| crystal | space group | method | VB1–VB2 splitting [eV] |
|---|---|---|---|
| C10H15N9Be | P-1 | ML-r2SCAN+rVV10 | 0.030 |
| AcBS3 | C2/m | ML-r2SCAN meta-GGA | 0.188 |
| YBS3 | I-4 | ML-r2SCAN meta-GGA | 0.089 |
| KLi2Tl6Sb3S12 | P2/m | ML-r2SCAN meta-GGA | 0.192 |
| CsLi2YBr6 | Amm2 | ML-r2SCAN+rVV10 | 0.061 |
| Zn3BeAl8O16 | I-42d | ML-r2SCAN meta-GGA | 0.004 |
| Ca2SnI3 | P3m1 | ML-r2SCAN+rVV10 | 1.013 |
| N7H12Cl2O | P-1 | ML-r2SCAN+rVV10 | 0.120 |
| Sr3Se2I2 | C2/m | ML-r2SCAN+rVV10 | 0.031 |
| SnSbBS4 | P21 | ML-r2SCAN+rVV10 | 0.167 |
| Ba2GaO3 | Cmc21 | ML-r2SCAN meta-GGA | 0.828 |
| Na3Ti2Si2O8(PO4) | Cc | ML-r2SCAN+rVV10 | 0.005 |
| RbCs3Ag2As2 | Pm | ML-r2SCAN+rVV10 | 0.365 |
| Cu4(SO4)Se | P213 | ML-r2SCAN meta-GGA | 0.001 |
| La3GaO6 | Cmc21 | ML-r2SCAN meta-GGA | 0.012 |
| TlSbCl4 | C2/c | ML-r2SCAN+rVV10 | 0.017 |
| C19H19NO | Cc | ML-r2SCAN+rVV10 | 0.002 |
| Cs2Zn4V4O15 | C2/c | ML-r2SCAN meta-GGA | 0.001 |
| Ca6H7Br2P | P21/c | ML-r2SCAN+rVV10 | 0.010 |
| AcGeO3 | I41/a | ML-r2SCAN meta-GGA | 0.363 |
| KRb3Cd4Ag4Te8 | P-1 | ML-r2SCAN+rVV10 | 0.051 |
| ZnAlSbS | R3m | ML-r2SCAN+rVV10 | 0.000 |
| Sn4TeO7 | F-43m | ML-r2SCAN meta-GGA | 0.001 |
| Sr7Y6TeF30 | P1 | ML-r2SCAN meta-GGA | 0.552 |